Estimates, from a fitted model

compound | ML-estimated band gap [eV]
Hg0.34TeZn0.66: 1.0
In9GeS5ICl2: 1.6
FeSr3NO3: 0.9
PtRb2Tb4O9: 2.5
Cd3P1.94As0.06: 0.57
Bi2Te1.57Se1.43: 0.22
AlB14As: 2.5
Zn0.9Ga0.1P0.05Se0.95: 2.4
Zn3SiS5: 3.7
Tm3RbK2P4: 1.6
W3Mo3Cs4O20: 3.3
Fe2B3N5: 2.0
Ba0.25Sr4.75Cu4O12: 1.2
Mg0.9Nb0.1O: 3.3
Cu2GeS2.13Se0.87: 1.5
NbAgS2O7: 3.0
EuRbSiS4: 1.8
Dy2Ti1.9Ge0.1O7: 3.6
Na0.75K2.25YbSi2O7: 4.0
Mn7CaSr2SiO19: 1.7
Na2CaCoN6O12: 2.8
K2NaEuI6: 2.0
AsPd3BrS4 (P6_3mc): 1.6
CoGaO3: 2.1
NaCs0.9Rb0.1Cr2O7: 2.3
Ge0.06Si0.94BiTe3: 0.24
Ag3Se4: 1.1
SnLa2Se5: 0.77
In1.75Ga0.25S3: 2.3
GeHgS4Sr: 3.0
SnAgKSe3: 1.6
K0.75Na0.25SnBS4: 2.7